Learned estimates of DFT results for possibly hypothetical materials.

Task: estimate the ML-r2SCAN with HSE06's shift result for amorphous Al65Ta28La7 oxide (remark: a learned potential made the glass; this method failed a lab check).
Answer: predicted Eg (Tauc) 5.10 eV